According to ML-r2SCAN meta-GGA, neutral V(As) in Zn2GeAs3 [Cc] (As-rich) has a defect formation enthalpy ΔHf of 1.26 eV.

According to ML-r2SCAN meta-GGA, neutral V(Te) in FeSc6Te3 [P21/m] (Te-rich) has a defect formation enthalpy ΔHf of 3.68 eV.

At the ML-r2SCAN meta-GGA level, neutral V(O) in In2Ti7O15 [C2/m] (O-rich) shows a defect formation enthalpy ΔHf of 5.05 eV.

At the ML-r²SCAN+rVV10 level, a neutral Se vacancy in Pd8Sb2Se [C2/m] (Se-rich) shows a defect formation enthalpy ΔHf of 1.90 eV.

According to ML-r2SCAN meta-GGA, a neutral O vacancy in HgIr2O6 [P-31m] (O-rich) has a defect formation enthalpy ΔHf of 2.47 eV.

At the ML-r²SCAN+rVV10 level, neutral V(Te) in Ga2Al2Ge4TeSe3 [R3m] (Te-rich) shows a defect formation enthalpy ΔHf of 2.74 eV.

According to ML-r2SCAN meta-GGA, neutral V(Ni) in MgNiGe [I4/mmm] (Ni-rich) has a defect formation enthalpy ΔHf of 0.93 eV.

According to ML-r2SCAN meta-GGA, neutral V(O) in Sr2OF2 [P-3m1] (O-rich) has a defect formation enthalpy ΔHf of 6.67 eV.

According to ML-r²SCAN+rVV10, neutral V(Ag) in BeAg2GeTe4S3 [P21] (Ag-rich) has a defect formation enthalpy ΔHf of 0.68 eV.

According to ML-r2SCAN meta-GGA, a neutral Cu vacancy in CuTi2S4 [C2/m] (Cu-rich) has a defect formation enthalpy ΔHf of 0.04 eV.

At the ML-r2SCAN meta-GGA level, neutral V(O) in Ag3AlO4 [P-43n] (O-rich) shows a defect formation enthalpy ΔHf of 1.27 eV.

According to ML-r²SCAN+rVV10, neutral V(P) in CuPSe3 [P42/mnm] (P-rich) has a defect formation enthalpy ΔHf of 1.72 eV.

According to ML-r2SCAN meta-GGA, neutral V(N) in NbN [P-6m2] (N-rich) has a defect formation enthalpy ΔHf of 4.33 eV.

At the ML-r2SCAN meta-GGA level, neutral v(Pd) in V4Pd5Sb5 [I-4] (Pd-rich) shows a defect formation enthalpy ΔHf of 1.35 eV.

According to ML-r2SCAN meta-GGA, neutral V(Mn) in Mn2Pt6B [Fm-3m] (Mn-rich) has a defect formation enthalpy ΔHf of 2.43 eV.

At the ML-r2SCAN meta-GGA level, neutral V(Hf) in Hf4ZrTiB10 [R-3m] (Hf-rich) shows a defect formation enthalpy ΔHf of 5.51 eV.

At the ML-r2SCAN meta-GGA level, a neutral Ni vacancy in CoNi3 [Pmmm] (Ni-rich) shows a defect formation enthalpy ΔHf of 1.58 eV.

According to ML-r2SCAN meta-GGA, neutral V(O) in SrY2PdO5 [P4/mbm] (O-rich) has a defect formation enthalpy ΔHf of 3.88 eV.

According to ML-r2SCAN meta-GGA, neutral V(Pt) in Cr3Pt5 [P4/mmm] (Pt-rich) has a defect formation enthalpy ΔHf of 1.80 eV.

According to ML-r2SCAN meta-GGA, neutral V(Pt) in Sc3NiPt2 [P4/mmm] (Pt-rich) has a defect formation enthalpy ΔHf of 2.15 eV.

According to ML-r²SCAN+U, neutral v(O) in CrV3O6 [Ia-3] (O-rich) has a defect formation enthalpy ΔHf of 5.51 eV.

According to ML-r2SCAN meta-GGA, a neutral Zr vacancy in Zr5P3 [P-3m1] (Zr-rich) has a defect formation enthalpy ΔHf of 2.11 eV.

At the ML-r²SCAN+rVV10 level, a neutral Mo vacancy in MoOS [P-6m2] (Mo-rich) shows a defect formation enthalpy ΔHf of 6.44 eV.

At the ML-r2SCAN meta-GGA level, neutral V(N) in HfMoN2 [Pmmn] (N-rich) shows a defect formation enthalpy ΔHf of 2.60 eV.

According to ML-r2SCAN meta-GGA, neutral V(O) in Ba6O3NF2 [C2/m] (O-rich) has a defect formation enthalpy ΔHf of 6.46 eV.

According to ML-r2SCAN meta-GGA, neutral V(Co) in Ti2Co3GeTe3O18 [P-421m] (Co-rich) has a defect formation enthalpy ΔHf of 3.80 eV.

According to ML-r2SCAN meta-GGA, neutral V(As) in Ni2FeCrAsO3 [P4/nmm] (As-rich) has a defect formation enthalpy ΔHf of 2.36 eV.

At the ML-r2SCAN meta-GGA level, a neutral Mg vacancy in Mg2Zn6B [P63mc] (Mg-rich) shows a defect formation enthalpy ΔHf of 0.88 eV.

At the ML-r²SCAN+rVV10 level, neutral V(Ga) in LiGaBr4 [P21/c] (Ga-rich) shows a defect formation enthalpy ΔHf of 4.72 eV.

At the ML-r²SCAN+rVV10 level, neutral V(Ga) in Ga4Sb3S [I-42m] (Ga-rich) shows a defect formation enthalpy ΔHf of 0.01 eV.

At the ML-r2SCAN meta-GGA level, neutral v(Zr) in Hf5ZrMn2V2Sn8 [Pmm2] (Zr-rich) shows a defect formation enthalpy ΔHf of 2.10 eV.

At the ML-r2SCAN meta-GGA level, a neutral N vacancy in AgZr7N8 [Fm-3m] (N-rich) shows a defect formation enthalpy ΔHf of 2.55 eV.